# Approximate values from a learned model for possibly hypothetical materials

formula & symmetry & method & result \\
\hline
NNd$_{3}$Pb & Pm$\bar{3}$m & ML-r2SCAN, quasi-harmonic to first order & r²SCAN orientation-averaged coefficient of linear thermal expansion at room temperature 10.2 ×10⁻⁶ K⁻¹ \\
AuGaO$_{4}$Zr & Cm & ML-r²SCAN & α$_{V}$/3 at room temperature 4.8 ×10⁻⁶ K⁻¹ \\
C$_{4}$MoTi$_{3}$ & R$\bar{3}$m & ML-r2SCAN, quasi-harmonic to first order & r²SCAN orientation-averaged coefficient of linear thermal expansion at room temperature 6.3 ×10⁻⁶ K⁻¹ \\
FeCoGe4 & P2/m & ML-r2SCAN, quasi-harmonic to first order & r²SCAN orientation-averaged coefficient of linear thermal expansion at room temperature 11.3 ×10⁻⁶ K⁻¹ \\